Approximate values from a learned model.

CuY₂Pd₂ (R3̄m, #166), (011̄2) facet
functional: ML-RPBE
DFT (RPBE) adsorption energy for H*: -0.51 eV

Pt₄Sr₅ (C2/m, #12), (313̄) facet
functional: ML-r2SCAN meta-GGA
r²SCAN adsorption energy of H: -0.61 eV

CuFeMn₆Ti₈ (Pmn2₁, #31), (010) facet
functional: ML-RPBE
DFT (RPBE) adsorption energy for C*: 0.75 eV

Fe₅Si₂B (I4/mcm, #140), (001) facet
functional: ML-RPBE
DFT (RPBE) adsorption energy for H*: -0.25 eV

InNi₇S₁₆ (R3̄, #148), (0001) facet
functional: ML-RPBE
DFT (RPBE) adsorption energy for S*: 0.40 eV

SrCaNiSi (P4mm), (103) surface
functional: ML-RPBE
DFT (RPBE) adsorption energy for H*: -0.59 eV

Al₁₆SiAs₁₅ (I4̄3m, #217), (100) facet
functional: an ML model of the study of adsorption in HSE06 (starting from r²SCAN's structures)
ΔE_ads(OH) at the HSE06 level: -1.44 eV

Rh₃Ti₄ (R3̄, #148), (101̄1) facet
functional: an ML model of the study of adsorption in HSE06+D4 (starting from r²SCAN's structures)
ΔE_ads(H₂O) at the HSE06-D4 level: -1.05 eV

Nd2GeO5 (P21/c), (010) surface
functional: an ML model of the study of adsorption in HSE06+D4 (starting from r²SCAN's structures)
ΔE_ads of F (HSE06-D4): 1.04 eV

AlNi₃V₄ (Pmmm, #47), (001) facet
functional: an ML model of the study of adsorption in HSE06 (starting from r²SCAN's structures)
ΔE_ads(OH) at the HSE06 level: -1.23 eV

CuCd3O4 (Cmmm), (010) surface
functional: ML-RPBE
DFT (RPBE) adsorption energy for O*: 2.85 eV

Sc₄CN₃ (R3̄m, #166), (011̄8) facet
functional: an ML model of the study of adsorption in HSE06+D4 (starting from r²SCAN's structures)
ΔE_ads(OH) at the HSE06-D4 level: -1.23 eV

Rh4GaAl3 (Im-3m), (110) surface
functional: ML-RPBE
DFT (RPBE) adsorption energy for H*: -0.30 eV

W₆AgTe₆ (C2/m, #12), (201̄) facet
functional: ML-r2SCAN meta-GGA
CO adsorption energy using the regularized-restored SCAN (r²SCAN) functional: -0.84 eV

FeCo4PtB2 (I4/mcm), (101) surface
functional: ML-RPBE
E_ads of OOH (RPBE): 2.99 eV

Pt₄GeC₂Sb₂ (P6̄m2, #187), (0001) facet
functional: ML-RPBE
DFT (RPBE) adsorption energy for H*: -0.07 eV

Al₂YbGeTe₅ (R3m, #160), (0001) facet
functional: ML-RPBE
DFT (RPBE) adsorption energy for O*: 0.50 eV

Ir₂RuTi (P4/mmm, #123), (112) facet
functional: ML-RPBE
DFT (RPBE) adsorption energy for H*: -0.60 eV

PtCu₂Si (P6₃/mmc, #194), (101̄2) facet
functional: ML-r2SCAN meta-GGA
CO adsorption energy using the regularized-restored SCAN (r²SCAN) functional: -1.13 eV

BiPt₂Y₅ (I4/mcm, #140), (001) facet
functional: ML-BEEF-vdW, on RPBE's structures
S adsorption energy (BEEF-vdW): -3.41 eV

W₂TlLa₆O₁₃Cl₅ (P1̄, #2), (11̄0) facet
functional: ML-RPBE
DFT (RPBE) adsorption energy for H*: 0.48 eV

Cu2LaO4 (C2/c), (111) surface
functional: ML-RPBE
DFT (RPBE) adsorption energy for H*: -1.36 eV

Zn₃Y₃Ge₂ (Cmcm, #63), (021) facet
functional: an ML model of the study of adsorption in HSE06 (starting from r²SCAN's structures)
hybrid-DFT (HSE06) adsorption energy for *O: -2.38 eV

Ti5WAl2 (I4/mmm), (105) surface
functional: ML-RPBE
DFT (RPBE) adsorption energy for N*: -2.67 eV

yttrium sesquioxide (Y₂O₃) (P3̄m1, #164), (0001) facet
functional: ML-r2SCAN meta-GGA
CO adsorption energy using the regularized-restored SCAN (r²SCAN) functional: -0.33 eV

InIrLa (P6̄2m, #189), (202̄1) facet
functional: ML-RPBE
DFT (RPBE) adsorption energy for S*: -2.18 eV

Sn₃Mn₂Ca₂BaGe₇ (Cm, #8), (100) facet
functional: ML-r2SCAN meta-GGA
r²SCAN adsorption energy of Cl: -1.86 eV

Hg₂Mg₃Se₅ (Imm2, #44), (010) facet
functional: an ML model of the study of adsorption in HSE06 (starting from r²SCAN's structures)
hybrid-DFT (HSE06) adsorption energy for *H: 1.07 eV

Zn2SiTe4 (Pnma), (110) surface
functional: an ML model of the study of adsorption in HSE06 (starting from r²SCAN's structures)
hybrid-DFT (HSE06) adsorption energy for *H: 0.65 eV

AlNaRb₂P₂ (Ibam, #72), (010) facet
functional: an ML model of the study of adsorption in HSE06 (starting from r²SCAN's structures)
ΔE_ads(CO) at the HSE06 level: -0.16 eV

YbP5 (P21/m), (10-2) surface
functional: ML-RPBE
E_ads of OH (RPBE): -0.54 eV

V₉P₄Se₈ (R3m, #160), (123̄2) facet
functional: an ML model of the study of adsorption in HSE06 (starting from r²SCAN's structures)
hybrid-DFT (HSE06) adsorption energy for *Cl: -1.25 eV